# Estimates from a network trained on simulations for known or invented materials

According to ML-r2SCAN+rVV10, As4O9 (R-3) (at 300 K) has an isotopically pure lattice thermal conductivity of 3.5 W/(m·K).
According to ML-r2SCAN+rVV10, GaAl2CrS6 (C2/c) has a mean κ_lat at room temperature with no phonon–isotope scattering (r2SCAN phonon BTE) of 3.5 W/(m·K).
According to ML-DFT (r2SCAN), Zn3Si3Sb2As3P (P-6m2) has a mean κ_lat at room temperature with no phonon–isotope scattering (r2SCAN phonon BTE) of 15.8 W/(m·K).
At the ML-DFT (r2SCAN) level, Mg3InN3 (P63/m) (at 300 K) shows an isotopically pure lattice thermal conductivity of 7.4 W/(m·K).
At the ML-r2SCAN+rVV10 level, BaCuBS3 (C2/m) shows a mean κ_lat at room temperature with no phonon–isotope scattering (r2SCAN phonon BTE) of 1.15 W/(m·K).
According to ML-DFT (r2SCAN), Li2ZnSiTeS3 (Cm) (at 300 K) has an isotopically pure lattice thermal conductivity of 6.7 W/(m·K).
According to ML-DFT (r2SCAN), ordered GeZn0.5Cd0.5Se2 (I-42m) (temperature: 300) has a mean κ_lat at room temperature with no phonon–isotope scattering (r2SCAN phonon BTE) of 2.27 W/(m·K).
According to ML-DFT (r2SCAN), PtGeSe (Pca21) (at 300 K) has an isotopically pure lattice thermal conductivity of 16.2 W/(m·K).
At the ML-DFT (r2SCAN) level, LaInPSe (R-3m) (at 300 K) shows an isotopically pure lattice thermal conductivity of 5.7 W/(m·K).
According to ML-r2SCAN+rVV10, Ag2HgSiTe2Se2 (Fmm2) (temperature: 300) has a mean κ_lat at room temperature with no phonon–isotope scattering (r2SCAN phonon BTE) of 0.307 W/(m·K).
At the ML-r2SCAN+U level, Zn2FeCoAs4O14 (Cc) (at 300 K) shows an isotopically pure lattice thermal conductivity of 2.48 W/(m·K).
At the ML-DFT (r2SCAN) level, RbNd6Cl2O8F (C2) (temperature: 300) shows a mean κ_lat at room temperature with no phonon–isotope scattering (r2SCAN phonon BTE) of 2.93 W/(m·K).
At the ML-r2SCAN+rVV10 level, Ba2Sr2MgIn4As6 (C2/m) (at 300 K) shows an isotopically pure lattice thermal conductivity of 1.42 W/(m·K).
At the ML-r2SCAN+rVV10 level, BaMg2BiSb (P3m1) (at 300 K) shows an isotopically pure lattice thermal conductivity of 5.3 W/(m·K).
At the ML-r2SCAN+rVV10 level, Fr2Sb3 (Fmmm) (at 300 K) shows an isotopically pure lattice thermal conductivity of 0.36 W/(m·K).
According to ML-DFT (r2SCAN), KBeAsO4 (I-4) (temperature: 300) has a mean κ_lat at room temperature with no phonon–isotope scattering (r2SCAN phonon BTE) of 4.2 W/(m·K).
At the ML-r2SCAN+rVV10 level, Sr2ZnAsSb (Cmc21) (at 300 K) shows an isotopically pure lattice thermal conductivity of 1.75 W/(m·K).
According to ML-r2SCAN+rVV10, Ga4SiSnS10 (P-1) (temperature: 300) has a mean κ_lat at room temperature with no phonon–isotope scattering (r2SCAN phonon BTE) of 3.13 W/(m·K).
At the ML-r2SCAN+U level, Cr2NiO6 (Pnnm) (at 300 K) shows an isotopically pure lattice thermal conductivity of 18.4 W/(m·K).
At the ML-DFT (r2SCAN) level, CaY2HfO6 (P21/c) (at 300 K) shows an isotopically pure lattice thermal conductivity of 2.47 W/(m·K).
At the ML-r2SCAN+U level, Cr7(PO4)6 (P-1) (at 300 K) shows an isotopically pure lattice thermal conductivity of 3.9 W/(m·K).
At the ML-DFT (r2SCAN) level, NaBO2 (sodium metaborate) (I-42d) (at 300 K) shows an isotopically pure lattice thermal conductivity of 11.6 W/(m·K).
At the ML-r2SCAN+rVV10 level, AgInSn2Se6 (C2/c) shows a mean κ_lat at room temperature with no phonon–isotope scattering (r2SCAN phonon BTE) of 0.52 W/(m·K).
At the ML-DFT (r2SCAN) level, ordered Mg0.5Cd0.5Se (Cm) (at 300 K) shows an isotopically pure lattice thermal conductivity of 5.8 W/(m·K).